Values estimated by a neural network for real and hypothetical materials (not calculations).

Q: What does ML-r2SCAN+rVV10 give for Fm-3m K2PtCl6(110) on R-3m Bi4Se3(0001) (remark: this method failed a lab check)?
A: The ideal work of separation (W_sep) is 0.23 J m⁻².

Q: What does ML-HSE06 with spin–orbit coupling give for Zn0.4375Cd0.5625Se/InAs0.5625P0.4375 on InP(001) (remark: this method failed a lab check)?
A: The E_c(second layer) - E_c(first layer) is -0.19 eV.